crystal	symmetry	method	lowest plasma frequency ω<sub>p</sub> [eV]
VPd3Rh	Cm	ML-r²SCAN	2.9
Ga<sub>6</sub>Zn<sub>2</sub>Ta<sub>9</sub>U<sub>3</sub>Ca	Fmm2, No. 42	ML-r²SCAN	1.6
Fe<sub>2</sub>Ge<sub>2</sub>Ir<sub>2</sub>W<sub>9</sub>C<sub>2</sub>	C222<sub>1</sub>, No. 20	ML-r²SCAN	1.9
IrMg<sub>4</sub>Sb<sub>2</sub>Se	Pm, No. 6	ML-r2SCAN+rVV10	1.6
ScIn2Ni	I4/mmm	ML-r²SCAN	4.1
Sn<sub>9</sub>Zn<sub>18</sub>Zr<sub>2</sub>Y<sub>3</sub>Ca<sub>4</sub>	P4mm, No. 99	ML-r²SCAN	1.6
Cu<sub>2</sub>SiNi<sub>10</sub>Te<sub>4</sub>	Cmmm, No. 65	ML-r²SCAN	1.6
Sn4W3V	Pmmm	ML-r²SCAN	2.2
PbMg<sub>2</sub>Sr	P4/nmm, No. 129	ML-r²SCAN	1.0
Co<sub>3</sub>SrGe<sub>2</sub>	P3m1, No. 156	ML-r²SCAN	0.9
Y3Ni2Sn7	Cmmm	ML-r²SCAN	2.5
Zn<sub>3</sub>Cu<sub>4</sub>MgSr<sub>2</sub>	P-4m2, No. 115	ML-r²SCAN	4.7
Al<sub>2</sub>Sc<sub>5</sub>As<sub>2</sub>	Cmce, No. 64	ML-r²SCAN	1.3
Pt<sub>2</sub>PdMg<sub>3</sub>Zr<sub>3</sub>	P-62m, No. 189	ML-r²SCAN	2.4
IrRhTi	P6<sub>3</sub>/mmc, No. 194	ML-r²SCAN	3.8
ScV5Al2	P4/mmm	ML-r²SCAN	1.6
ZrSc<sub>2</sub>Sr<sub>3</sub>N<sub>6</sub>	C2/m, No. 12	ML-r2SCAN+rVV10	2.1
Au<sub>4</sub>SiBi<sub>2</sub>	P2<sub>1</sub>/m, No. 11	ML-r²SCAN	3.5
AlTa<sub>3</sub>B<sub>4</sub>	Pmmm, No. 47	ML-r²SCAN	3.5
Y3V3Fe2C2	I4mm	ML-r²SCAN	1.1
Pt<sub>2</sub>Fe	I4/mmm, No. 139	ML-r²SCAN	5.6
Pd<sub>3</sub>RhBa<sub>6</sub>	P2<sub>1</sub>/c, No. 14	ML-r²SCAN	1.5
Ga<sub>4</sub>FeBa	Pmma, No. 51	ML-r²SCAN	1.7
Ga<sub>5</sub>PdNi<sub>6</sub>	Cmmm, No. 65	ML-r²SCAN	4.8
Sn<sub>5</sub>Ta<sub>3</sub>Sr<sub>2</sub>	Ibam, No. 72	ML-r²SCAN	1.6
Zr<sub>6</sub>Ni<sub>2</sub>Bi<sub>9</sub>Sb<sub>3</sub>Pt<sub>6</sub>	Pm, No. 6	ML-r²SCAN	1.2
Al<sub>4</sub>InPt<sub>3</sub>Au<sub>2</sub>	P-4m2, No. 115	ML-r²SCAN	5.2
Ra6Be2Ag12Sn5Bi13	P3m1	ML-r2SCAN+rVV10	0.9
Rh<sub>2</sub>Ag<sub>2</sub>CaBa	P6/mmm, No. 191	ML-r²SCAN	2.3
BaPd<sub>2</sub>Sc<sub>8</sub>	C2/m, No. 12	ML-r²SCAN	1.2
Mg4In2Al5	P2/m	ML-r²SCAN	6.5
Sc3CuGe2	P4/mmm	ML-r²SCAN	2.6